According to ML-r2SCAN+rVV10, a rhombohedral CdCN₂(01-12)/cubic Ge(111) junction has an interface dipole potential of -0.89 eV.
According to ML-r2SCAN+rVV10, a rock-salt KH(100)/cubic Xe(110) junction has an interface dipole potential of 0.12 eV.
According to ML-r2SCAN+rVV10, a tetragonal Nb₃B₂(110)/rhombohedral MgTiO₃(0001) junction has an interface dipole potential of 2.35 eV.
At the ML-r2SCAN+rVV10 level, a tetragonal Nb₃B₂(100)/hexagonal WSe₂(0001) junction shows an interface dipole potential of -0.38 eV.
At the ML-r2SCAN+rVV10 level, an orthorhombic YGe₃(010)/orthorhombic LaYO₃(110) junction shows an interface dipole potential of 2.24 eV.
At the ML-r2SCAN+rVV10 level, a cubic ZrB₁₂(111)/monoclinic Y₂MoO₆(110) junction shows an interface dipole potential of 0.73 eV.
According to ML-r2SCAN+rVV10, C2/m MgV2O6(001) on P63mc GaN(10-10) has an interface dipole potential of -0.37 eV.
According to ML-r2SCAN+rVV10, a fcc Ni(100)/c-BN(100) junction has an interface dipole potential of -0.66 eV.